Estimated by a model fitted to DFT

Q: What does surrogate r²SCAN+rVV10 give for a LaS (100)/TlErS2 (0001) stack (remark: this method failed a lab check: work of separation)?
A: The work of separation per unit area is 0.58 J/m^2.

Task: estimate the surrogate r²SCAN+rVV10 result for a RbSmO2 (10-14)/KNO3 (11-20) stack.
Answer: work of separation per unit area 0.62 J/m^2

Q: What does surrogate r²SCAN+rVV10 give for an AgScO2 (01-12)/KO (110) stack?
A: The work of separation per unit area is 0.95 J/m^2.

Task: estimate the surrogate r²SCAN+rVV10 result for a LuPd (110)/Ca2SnO4 (101) stack (remark: this method failed a lab check: work of separation).
Answer: work of separation per unit area 2.11 J/m^2

Q: What does surrogate r²SCAN+rVV10 give for the interface between RuAl (110) and rock salt-type MgO (110) (remark: this method failed a lab check: a work of adhesion's change between two substrates)?
A: The interface separation energy is 2.2 J/m^2.

Task: estimate the surrogate r²SCAN+rVV10 result for a tetragonal MoO2 (100)/Cr2O3 (01-12) stack (remark: this method failed a lab check: work of separation).
Answer: work of separation per unit area 2.36 J/m^2

Task: estimate the surrogate r²SCAN+rVV10 result for V(110) on TaN-ended TaN(11−21) (ε-TaN structure) (remark: this method has passed no lab check, and failed one on pairs that react).
Answer: interface separation energy 4.14 J/m^2

Task: estimate the surrogate r²SCAN+rVV10 result for an YTaO4 (001)/CaMg2As2 (0001) stack.
Answer: work of separation per unit area 1.25 J/m^2

Task: estimate the surrogate r²SCAN+rVV10 result for a Ti2GaC (0001)/InGaP2 (112) [zincblende (110)] stack (remark: this method failed a lab check: work of separation).
Answer: work of separation per unit area 3.25 J/m^2

Q: What does surrogate r²SCAN+rVV10 give for a Mg2Ge (110)/YScO3 (100) stack?
A: The work of separation per unit area is 1.28 J/m^2.

Q: What does surrogate r²SCAN+rVV10 give for Pnma NiSi(001) on Cmcm TaB(111)?
A: The work of separation per unit area is 3.8 J/m^2.

Task: estimate the surrogate r²SCAN+rVV10 result for a Sc2C (01-11)/SrAs (10-10) stack (remark: this method failed a lab check: work of separation).
Answer: work of separation per unit area 1.53 J/m^2

Task: estimate the surrogate r²SCAN+rVV10 result for the interface between Pt3Sn (111) and B-terminated aluminium diboride-type HfB2 (0001) (remark: this method has passed no lab check, and failed one on pairs that react).
Answer: interface separation energy 3.5 J/m^2

Task: estimate the surrogate r²SCAN+rVV10 result for a hexagonal YSi2 (11-20)/Tl2O (0001) stack (remark: this method failed a lab check: work of separation).
Answer: work of separation per unit area 0.52 J/m^2

Q: What does surrogate r²SCAN+rVV10 give for C2/m Pt3Si(11-1) on P4/nmm NdOCl(001) (remark: this method failed a lab check: work of separation)?
A: The work of separation per unit area is 0.51 J/m^2.

Q: What does surrogate r²SCAN+rVV10 give for an Ag2ZnSnS4 (001)/NiCl2 (0001) stack?
A: The work of separation per unit area is 0.28 J/m^2.

Q: What does surrogate r²SCAN+rVV10 give for an ErMg (110)/TaN (10-10) (P-62m) stack?
A: The work of separation per unit area is 3.95 J/m^2.

Q: What does surrogate r²SCAN+rVV10 give for a CoSn (20-21)/Ta5B6 (010) stack?
A: The work of separation per unit area is 4.03 J/m^2.

Task: estimate the surrogate r²SCAN+rVV10 result for Pm-3m SrMg(100) on P6/mmm NbB2(10-11).
Answer: work of separation per unit area 2.12 J/m^2

Q: What does surrogate r²SCAN+rVV10 give for a Pt2B (0001)/Cu3Au (111) stack?
A: The work of separation per unit area is 3.74 J/m^2.

Q: What does surrogate r²SCAN+rVV10 give for a ZrAl3 (001)/CuAl2 (110) stack?
A: The work of separation per unit area is 2.47 J/m^2.

Task: estimate the surrogate r²SCAN+rVV10 result for a TaB2 (0001)/NdScO3 (100) stack (remark: this method failed a lab check: work of separation).
Answer: work of separation per unit area 2.26 J/m^2

Q: What does surrogate r²SCAN+rVV10 give for a trigonal SiO2 (10-10)/Si2N2O (100) stack?
A: The work of separation per unit area is 5.62 J/m^2.

Q: What does surrogate r²SCAN+rVV10 give for the interface between Sr (111) and lithiophosphate-type Li3PO4 (110) (remark: this method failed a lab check: a work of adhesion's change between two substrates)?
A: The interface separation energy is 0.42 J/m^2.

Q: What does surrogate r²SCAN+rVV10 give for an YPt3 (110)/Ca (110) stack?
A: The work of separation per unit area is 4.12 J/m^2.

Q: What does surrogate r²SCAN+rVV10 give for a Mn2Au (103)/MoP2 (010) stack?
A: The work of separation per unit area is 2.16 J/m^2.

Task: estimate the surrogate r²SCAN+rVV10 result for Cu(001) on VB(111) (CrB structure) (remark: this method has passed no lab check, and failed one on pairs that react).
Answer: interface separation energy 3.83 J/m^2

Q: What does surrogate r²SCAN+rVV10 give for a TiAl (001)/SnF3 (100) stack (remark: this method failed a lab check: work of separation)?
A: The work of separation per unit area is 3.26 J/m^2.

Task: estimate the surrogate r²SCAN+rVV10 result for an Y5Si3 (10-10)/MoB2 (10-11) stack.
Answer: work of separation per unit area 4.02 J/m^2

Task: estimate the surrogate r²SCAN+rVV10 result for Pnma Co2Si(100) on I-42d CuGaTe2(110) (remark: this method failed a lab check: work of separation).
Answer: work of separation per unit area 2.32 J/m^2

Task: estimate the surrogate r²SCAN+rVV10 result for P-3m1 La2O2S(01-11) on P-3m1 SrZn2As2(10-11).
Answer: work of separation per unit area 1.16 J/m^2

Q: What does surrogate r²SCAN+rVV10 give for the interface between Rh (111) and lithiophosphate-type Li3PO4 (010) (remark: this method failed a lab check: a work of adhesion's change between two substrates)?
A: The interface separation energy is 0.8 J/m^2.